Machine-learning estimates for materials that may not exist:

With ML-r²SCAN+U shifted to the HSE06 gap, we obtain for SrLaAsPtO6 in P63/m a direct absorption onset at α = 1 μm⁻¹ of 3.5 eV.
Calculations on Sc(TeO3)(OH) in P21/m with ML-r²SCAN yield a r2SCAN-calculated gap in the absence of spin-orbit effects of 3.7 eV.
Calculations on TlH9C14N2O10 in P-1 with ML-r²SCAN+rVV10 yield an estimated band gap volume deformation potential of 1.2 eV.
Calculations on potassium tin telluride (K2SnTe2) in C2/c with ML-r²SCAN shifted to the HSE06 gap + SOC yield a Δn(589 nm) of 0.8.